Estimated by a model fitted to DFT

{"compound": "barium orthotitanate (001) [P21/c]/copper zinc silicon sulfide (010) [Pmn21] stack", "method": "ML-predicted r2SCAN+rVV10", "work of separation [J/m²]": 0.8}
{"compound": "osmium monosilicide (110) [P213]/SiC2N4(110) [Pn-3m] stack", "method": "ML-predicted r2SCAN+rVV10", "work of separation [J/m²]": 0.9}
{"compound": "Pm-3m Ti3InN(111) on Pm-3m LaB6(111)", "method": "ML-predicted r2SCAN+rVV10", "work of separation [J/m²]": 3.5}
{"compound": "titanium disilicide (010) [Cmcm]/copper(111) [Fm-3m] stack", "method": "ML-predicted r2SCAN+rVV10", "work of separation [J/m²]": 3.2}
{"compound": "PrCd(100) [Pm-3m]/copper scandium oxide (11-22) [P63/mmc] stack", "method": "ML-predicted r2SCAN+rVV10", "remark": "this method failed a lab check: work of separation", "work of separation [J/m²]": 2.5}
{"compound": "carbon(0001) [P63/mmc]/indium monotelluride (111) [Fm-3m] stack", "method": "ML-predicted r2SCAN+rVV10", "work of separation [J/m²]": 0.3}
{"compound": "P63/mmc CuS(0001) on Fm-3m Pt(111)", "method": "ML-predicted r2SCAN+rVV10", "work of separation [J/m²]": 2.3}
{"compound": "Li2CeP2(0001) [P-3m1]/Bi2Te2S(0001) [R-3m] stack", "method": "ML-predicted r2SCAN+rVV10", "work of separation [J/m²]": 0.4}
{"compound": "film of rhodium(001) on Si-terminated lanthanum oxyorthosilicate (010)", "method": "ML-predicted r2SCAN+rVV10", "remark": "this method failed a lab check: a work of adhesion's change between two substrates", "work of separation [J/m²]": 1.2}
{"compound": "Ru(0001) on Si2N2O(010) (sinoite structure)", "method": "ML-predicted r2SCAN+rVV10", "remark": "this method failed its lab check", "work of separation [J/m²]": 2.6}
{"compound": "silicon(100) [Fd-3m]/SrMg2As2(0001) [P-3m1] stack", "method": "ML-predicted r2SCAN+rVV10", "work of separation [J/m²]": 1.1}
{"compound": "zirconium monotelluride (10-10) [P-6m2]/lanthanum tantalate (001) [P21/c] stack", "method": "ML-predicted r2SCAN+rVV10", "remark": "this method failed a lab check: work of separation", "work of separation [J/m²]": 0.5}
{"compound": "HfRu(110) [Pm-3m]/palladium(100) [Fm-3m] stack", "method": "ML-predicted r2SCAN+rVV10", "work of separation [J/m²]": 5.2}
{"compound": "YPt2(111) [Fd-3m]/Nb2AlC(0001) [P63/mmc] stack", "method": "ML-predicted r2SCAN+rVV10", "work of separation [J/m²]": 5}
{"compound": "zirconium trialuminide (001) [I4/mmm]/Pd3Sn(100) [Pm-3m] stack", "method": "ML-predicted r2SCAN+rVV10", "work of separation [J/m²]": 5.3}
{"compound": "Pnma NiSi(111) on P-6m2 TaN(10-10)", "method": "ML-predicted r2SCAN+rVV10", "work of separation [J/m²]": 2.3}